Learned estimates of DFT results for possibly hypothetical materials:

Within ML-r2SCAN+U, Sr2FeHfS6 (P4/mmm) is found to have a N(EF) with SOC of 0.164 per eV per atom.

trigonal VMnS4 (P-3m1) was studied in ML-r2SCAN+rVV10, where its electronic density of states at the Fermi level N(EF) equals 0.310 per eV per atom.

Y3Cu3Al8 (Immm) was studied in ML-r2SCAN meta-GGA, where its abs. cross section per particle volume (small sphere in water, 700–1350 nm) equals 4.28 μm²/μm³.

orthorhombic In2NiAlAg (Imm2) was studied in ML-r2SCAN meta-GGA, where its interband contribution to ε2 at 1 eV equals 28.6.

Within ML-r2SCAN meta-GGA, Bi6SeO12 (R-3) (at 300 K) is found to have a median phonon group velocity (heat-carrying modes) of 1.86 km s⁻¹.

monoclinic Ga2Sr5Ge5 (C2/m) was studied in ML-r2SCAN meta-GGA, where its width of the hyperbolic region equals 0.172 eV.

Within ML-r2SCAN meta-GGA, orthorhombic Al2NiSc (Immm) is found to have an unscreened free-carrier plasma energy ħω_p of 4.07 eV.

Within ML-r2SCAN meta-GGA, Cu2Mn3HfSe8 (Pmna) is found to have a spin polarisation P(EF) of 94 %.